ThS2 (100) on top of BaSnO3 (110) | ML-r2SCAN+rVV10 (remark: this method failed a lab check) | work of separation (WoS) 1.66 J m-2
In2Si15 (P2221) | ML-r2SCAN+rVV10 | heat of formation 0.06 eV/atom
RbNbOBr4 (C2), at 300 K | ML-r2SCAN+rVV10 | lattice thermal conductivity κ_pure of isotopically pure material 1.03 W/(m K)
Fe5Ca4 (I4/mmm) | ML-DFT-r2SCAN | bulk elastic modulus 41.0 GPa